Estimates, from a fitted model

Columns: ML-estimated band gap [eV]; ML-estimated polycrystalline shear modulus [gigapascals]; ML-estimated melting temperature [K]
Li2SiBr6 5.00, 7.0, 507
Bi1.63Se3In0.37 0.56, 17.3, 986
BiOCl0.51Br0.49 2.90, 26.1, 900
cubic CdKP (F-43m) 1.05, 22.6, 1129
C4O2NiSe 2.33, 10.3, 853
CeP2BiO8 3.32, 46.9, 1536
Rb4PbSe3 2.00, 6.7, 980
PAg5S2.4Cl2O1.6 2.53, 10.3, 822
EuAlW2O9 3.28, 55, 1569
GaZnAsS 2.12, 39.2, 1547
Nb2SbTe4 0.21, 52, 1526
Ba1.224Sr0.5H2.447Cl 3.31, 21.6, 1140
Ag6PSe5Br 1.51, 10.9, 893
TlSe2 1.14, 10.8, 677
Na2KSb0.25P0.75 1.30, 14.8, 954
Ga3Te2.5Se0.5 1.54, 17.0, 1087